Machine-learning estimates, not calculations

Compound	Space group	System	Functional	Remark	Result
4H-silicon carbide	-	S_C-In_C pair	estimated DFT-HSE06	shallow levels aren't counted	(0/−1) defect level above the top of the valence band 3.01 eV
beta-gallium oxide	C2/m	Ca_Ga-Ag_Ga pair	surrogate DFT-HSE06	shallow levels aren't counted	(−1/−2) defect level above the top of the valence band 1.98 eV
m-hafnium oxide	-	Oᵢ-Mnᵢ pair	ML-estimated DFT-HSE06	shallow levels aren't counted	(+2/+1) defect level above the top of the valence band 2.29 eV
diamond cubic silicon	Fd3̄m	S_Si-Ag_Si pair	ML-DFT-HSE06	shallow levels aren't counted	(0/−1) defect level above the top of the valence band 0.94 eV